Machine-learning estimates (not simulated directly):

[ML-r2SCAN+rVV10 with HSE06 band edges] Sb(0001) on BeO(11−20) (wurtzite structure): E_c − E_F at the interface = 5.36 eV